Estimates for ideal, clean interfaces

Formula  Method  Remark  Result
C2/m Ni3Sn4(001) on I4/mmm MoSi2(001)  surrogate r²SCAN+rVV10  -  work of separation per unit area 2.29 J/m2
hexagonal Co(10-10) deposited on Cu2HgGeS4(001)  surrogate r²SCAN+rVV10  this method failed a lab check: work of separation  work of separation per unit area 2.18 J/m2
ZrTe2(0001) deposited on Ca3SiO(110)  surrogate r²SCAN+rVV10  this method failed a lab check: work of separation  work of separation per unit area 1.04 J/m2
I4/mcm Zr2Si(211) on P63/mmc Tc(0001)  surrogate r²SCAN+rVV10  -  work of separation per unit area 4.16 J/m2
ScGe(111) deposited on LiPd(10-11)  surrogate r²SCAN+rVV10  -  work of separation per unit area 2.14 J/m2
TbMg(110) deposited on BAs(110)  surrogate r²SCAN+rVV10  this method failed a lab check: work of separation  work of separation per unit area 2.34 J/m2
TiAl(101) coating on Si-terminated La2SiO5(010)  surrogate r²SCAN+rVV10  this method failed a lab check: a work of adhesion's change between two substrates  interface separation energy 1.19 J/m2
Rh(001) coating on Si-terminated Ti3SiC2(0001)  surrogate r²SCAN+rVV10  this method has passed no lab check, and failed one on pairs that react  interface separation energy 6.09 J/m2
NdPt2(110) deposited on Ti2O(01-11)  surrogate r²SCAN+rVV10  -  work of separation per unit area 3.11 J/m2
P-62m Pd2Si(11-21) on Pnma Ni2Si(001)  surrogate r²SCAN+rVV10  -  work of separation per unit area 3.17 J/m2
Fm-3m Rh(110) on P42/mnm Ti2N(110)  surrogate r²SCAN+rVV10  -  work of separation per unit area 6.39 J/m2
Pm-3m KZnF3(110) on R-3m RbDyS2(10-14)  surrogate r²SCAN+rVV10  -  work of separation per unit area 0.74 J/m2
Mg4Nb2O9(0001) deposited on tetragonal ZrO2(001)  surrogate r²SCAN+rVV10  -  work of separation per unit area 1.22 J/m2
FeSn(20-21) deposited on AlP(110)  surrogate r²SCAN+rVV10  this method failed a lab check: work of separation  work of separation per unit area 1.16 J/m2
Rh(100) deposited on ZrTe5(010)  surrogate r²SCAN+rVV10  -  work of separation per unit area 1.94 J/m2
BaF2(110) deposited on FeSi(110)  surrogate r²SCAN+rVV10  -  work of separation per unit area 0.64 J/m2